Machine-learning estimates, not calculations

Cu(100) on Cu3PSe4(010) / surrogate r2SCAN+rVV10 (remark: this method failed a lab check: work of separation) / work of separation 1.5 J/m^2
BeTe(110) on GeS(100) / surrogate r2SCAN+rVV10 / work of separation 0.3 J/m^2
Na2HgO2(110) on CdTe(110) / surrogate r2SCAN+rVV10 / work of separation 0.3 J/m^2
LaCuO2(11-20) on MgCl2(0001) / surrogate r2SCAN+rVV10 / work of separation 0.3 J/m^2
LiTa3O8(110) on Ca2Ta2O7(110) / surrogate r2SCAN+rVV10 / work of separation 0.6 J/m^2
Pd7Se4(110) on LiRhO2(0001) / surrogate r2SCAN+rVV10 (remark: this method failed a lab check: work of separation) / work of separation 0.9 J/m^2
HfO2(010) [Pbca] on ZnPdF6(01-12) / surrogate r2SCAN+rVV10 / work of separation 1.7 J/m^2
TmAu(100) on CrB4(101) / surrogate r2SCAN+rVV10 / work of separation 3.4 J/m^2